These calculated values have been blurred a little, so none is exact

wurtzite GaN (P63mc), magnesium replacing a gallium atom next to tin in place of one gallium atom / approximate HSE06 / binding energy at E_F = the conduction band's bottom: 0.34 eV
monoclinic HfO2, substitutional N on the O site and Si at a site normally held by Hf side by side / approximate HSE06 (remark: N_O–Si_Hf(+5) can rearrange into a lower defect; N_O–Si_Hf(+4) has rearranged away from the named sites) / transition level above valence band (+5/+4): -0.13 eV
silicon, interstitial Cl atom paired with Ge on the Si sublattice at nearest-neighbour distance / approximate HSE06 / ε(+1/0) referenced to the valence band edge: 1.01 eV